Surrogate-model predictions

Task: estimate the surrogate DFT-HSE06 result for the F<sub>i</sub>-S<sub>O</sub> complex in cubic In<sub>2</sub>O<sub>3</sub>.
Answer: pairing energy (S<sub>O</sub>[0] + F<sub>i</sub>[-] -> (S<sub>O</sub>-F<sub>i</sub>)[-], > 0 is attractive) 0.26 eV

Task: estimate the surrogate DFT-HSE06 result for the Ga<sub>i</sub>-Li<sub>Ga</sub> complex in GaN.
Answer: pairing energy (Li<sub>Ga</sub>[2-] + Ga<sub>i</sub>[3+] -> (Li<sub>Ga</sub>-Ga<sub>i</sub>)[+], > 0 is attractive) 5.58 eV

Q: What does ML-DFT-HSE06 give for the Na<sub>i</sub>-Si<sub>Zn</sub> complex in ZnO?
A: The pairing energy (Fermi energy at the conduction band edge, > 0 is attractive) is -1.04 eV.

Q: What does surrogate DFT-HSE06 give for Se on S's site next to interstitial C in 2H-WS2 [P63/mmc]?
A: The pairing energy (Fermi energy at the valence band edge, > 0 is attractive) is 0.06 eV.

Q: What does estimated DFT-r2SCAN give for Ni migration by the interstitial mechanism in Si [Fd-3m] (diamond-cubic, charge +2)?
A: The migration barrier is 0.53 eV.

Q: What does ML-DFT-r2SCAN give for diffusion of interstitial Au in β-Ga<sub>2</sub>O<sub>3</sub> (-1 charge state)?
A: The migration barrier is 0.84 eV.

Task: estimate the ML-DFT-HSE06 result for the Li<sub>Zr</sub>-Ga<sub>Zr</sub> complex in monoclinic ZrO<sub>2</sub>.
Answer: pairing energy (Fermi energy at the conduction band edge, > 0 is attractive) -0.21 eV

Task: estimate the ML-estimated DFT-HSE06 result for the Li<sub>Si</sub>-Hf<sub>Si</sub> complex in β-Si<sub>3</sub>N<sub>4</sub> (remark: shallow levels aren't counted).
Answer: (+/0) CTL above the VBM 0.31 eV

Task: estimate the ML-estimated DFT-r2SCAN result for diffusion of interstitial Pd in ZnSe (+1 charge state).
Answer: migration barrier 0.26 eV

Q: What does estimated DFT-r2SCAN give for the B–vacancy pair moving on the Ti sublattice in TiN?
A: The migration barrier is 2.87 eV.

Task: estimate the ML-DFT-HSE06 result for the Mg<sub>B</sub>-Cd<sub>B</sub> complex in h-BN [#194].
Answer: pairing energy (Fermi energy at mid-gap, > 0 is attractive) 0.04 eV

Task: estimate the ML-predicted DFT-HSE06 result for the Cl<sub>i</sub>-Si<sub>Ga</sub> complex in GaP (remark: shallow levels aren't counted).
Answer: (+/0) CTL above the VBM 0.72 eV

Task: estimate the ML-DFT-HSE06 result for the Nb–vacancy pair moving on the La sublattice in hexagonal La<sub>2</sub>O<sub>3</sub> (-1 charge state).
Answer: migration barrier 1.99 eV

Q: What does surrogate DFT-HSE06 give for the Sc<sub>Zr</sub>-In<sub>Zr</sub> complex in ordered Hf<sub>0.5</sub>Zr<sub>0.5</sub>O<sub>2</sub> [#7] (ordered alloy phase)?
A: The pairing energy (neutral defects, > 0 is attractive) is 0.83 eV.

Q: What does ML-predicted DFT-HSE06 give for the Zn<sub>Si</sub>-C<sub>O</sub> complex in zircon-type HfSiO<sub>4</sub> (remark: shallow levels aren't counted)?
A: The (2-/4-) CTL above the VBM is 4.81 eV.

Q: What does ML-estimated DFT-HSE06 give for Li on Al's site next to Y on Al's site in α-Al2O3 [R-3c] (remark: shallow levels aren't counted)?
A: The (0/-) CTL above the VBM is 1.4 eV.